Estimates from a network trained on simulations (not first-principles results):

Within ML-r2SCAN, AuIrV2 (P4/mmm) is found to have a reflectance (650 nm) of 58.7 %.

Within ML-r2SCAN, Be17Cd7Mo2Tb2 (P63/mmc) is found to have a reflectance (650 nm) of 58.8 %.

Within ML-r2SCAN, In5Pd6Au (Cmmm) is found to have a reflectance (650 nm) of 63.8 %.

Within ML-r2SCAN, Y2Ir3Ge (P63/mmc) is found to have a reflectance (650 nm) of 53.7 %.

Ru2Zn (Fd-3m) was studied in ML-r2SCAN, where its reflectance (650 nm) equals 71.0 %.

Within ML-r2SCAN, Ni2Pt4Zr (Pmm2) is found to have a reflectance (650 nm) of 60.8 %.

LaPt3Be2 (Imm2) was studied in ML-r2SCAN, where its reflectance (650 nm) equals 57.2 %.

ScAl3 (Pnma) was studied in ML-r2SCAN, where its reflectance (650 nm) equals 61.1 %.

Within ML-r2SCAN, ordered In2.5Ga0.5Sn2 (P4/mmm) is found to have a reflectance (650 nm) of 87.0 %.

Ti2IrSn (P21/m) was studied in ML-r2SCAN, where its reflectance (650 nm) equals 53.5 %.

Within ML-r2SCAN, Au4SnY2Zn3 (Fmm2) is found to have a reflectance (650 nm) of 64.8 %.

AuGa2Sc (Cmcm) was studied in ML-r2SCAN, where its reflectance (650 nm) equals 56.9 %.

Pd4RhZn8 (P321) was studied in ML-r2SCAN, where its reflectance (650 nm) equals 65.0 %.

Within ML-r2SCAN, P3Sn3V2 (P63/mcm) is found to have a reflectance (650 nm) of 55.8 %.

MgLi2 (P6/mmm) was studied in ML-r2SCAN, where its reflectance (650 nm) equals 88.0 %.

Within ML-r2SCAN, AgAl3Y4 (P4/mmm) is found to have a reflectance (650 nm) of 59.0 %.